Estimates for ideal, clean interfaces

According to surrogate r²SCAN+rVV10, the La2BiO2 (101) [I4/mmm]/Cr3C (011) [Pnma] interface has a work of separation of 2.4 J/m².
At the surrogate r²SCAN+rVV10 level, the Ti (0001) [P6_3/mmc]/Sc2C (01-11) [P-3m1] interface shows a work of separation of 3.1 J/m².